Crystal	Space group	Functional	R2SCAN gap without the coupling [eV]
RuAs4	P-1	ML-r²SCAN	0.61
InAl2N3	Cc	ML-r²SCAN	2.46
Ra4NaTa2VO12	P2_1/m	ML-r²SCAN	2.62
Mg2Be2Al2Te7	P2/c	ML-r²SCAN	2.13
Na2BeBr4	I-42m	ML-r²SCAN	5.29
Pb2B2Te5	P-3m1	ML-r²SCAN	0.68
Th(CO3)2	C2/c	ML-r²SCAN	5.12
CaMg2Al4Ga3N9	C2/m	ML-r²SCAN	2.75
strontium diarsenate (Sr2As2O7)	C2/m	ML-r²SCAN	4.31
MgGaSe	C2	ML-r²SCAN	0.69
Hf3H5N7O7	Pc	ML-r²SCAN	3.47
Y3(LuO3)S3	P-1	ML-r²SCAN	2.79
NaMg2GaH8	P1	ML-r²SCAN	4.25
La3TeO4S3	Pna21	ML-r²SCAN	0.54
Sr2ThCl8	Immm	ML-r²SCAN	4.22
Ag2HgSiSe4	I-4	ML-r²SCAN	0.60
C21H48N3KZn	P1	ML-r²SCAN	3.41
BaLaAuTe2Se	Cmcm	ML-r²SCAN	1.18
C5H8Se3Te	P-1	ML-r²SCAN	1.82
Na12Ta3NbTe16	P-43m	ML-r²SCAN	1.43
double perovskite Sr2InNbO6	P2_1/c	ML-r²SCAN	4.29
Be15Al4O21	P31m	ML-r²SCAN	6.98
Rb2CaYbSb2	P-4m2	ML-r²SCAN	0.34
ScNbO4	I41/a	ML-r²SCAN	3.91
C8H11Ti3O4	P2_1	ML-r²SCAN	1.55
MgCuSbTe3	Cmcm	ML-r²SCAN	0.32
Ba2SrB6H24	P-1	ML-r²SCAN	5.92
K5Ge3Se2F21	Pm-3m	ML-r²SCAN	3.77
AuAlF8	C2/m	ML-r²SCAN	2.12
Li2SnBr6	R-3	ML-r²SCAN	2.43
C6H24F4O8	P-1	ML-r²SCAN	6.35
C6H10N4O8S2Mg	P-1	ML-r²SCAN	4.70